Compound & Space group & System & Theory & Remark & Result \\
\hline
ScPdTe & Cm & - & ML-r2SCAN & - & average linear thermal expansivity at T = 300 K 13 ×10⁻⁶ K⁻¹ \\
AuScHf3Ge4Se12 & P21 & - & ML-r²SCAN+D4 & - & E_f -0.9 eV per atom \\
Mg3BiAs & P3m1 & calculated at 300 K & ML-r²SCAN+rVV10 & - & lattice thermal conductivity κ_pure of isotopically pure material 1.2 W/m-K \\
Mg4PbS5 & P3m1 & (10-13) surface & ML-r²SCAN+rVV10 & - & VBM depth below vacuum 5.3 eV \\
CoMg3 & I41/acd & interchange of one Co atom and one Mg atom, charge: 0 & ML-r2SCAN & - & site-exchange energy for two neighboring atoms 0.9 eV \\
LiClHfB6 & P-6m2 & - & ML-r2SCAN & - & E_f -0.6 eV per atom \\
CaIr2Ga2 & P4/nmm & (001) slab & ML-RPBE & - & Ead of N using RPBE 0.3 eV \\
Ca2TaTe4 & Cm & (101) surface & ML-r2SCAN & - & work function Φ 4.3 eV \\
La3Pt3Ca & Cmcm & - & ML-r2SCAN & - & ħω_p 2.6 eV \\
amorphous 36.6Na2O·16Ga2O3·27.5MgO·19.8SnO2 & - & - & ML-r²SCAN+rVV10 & a learned potential made the glass & E_form -2.1 eV per atom \\
Y3Al2Fe3W2O15 & P2/m & - & ML-r2SCAN & - & bulk modulus B 197 GPa \\
BiGd(BO3)2 & R-3 & substitutional iron on the gadolinium site (FeGd) & ML-r²SCAN with HSE06 band edges & further charges may be stable & (0/-) charge transition level above the VBM 2.6 eV \\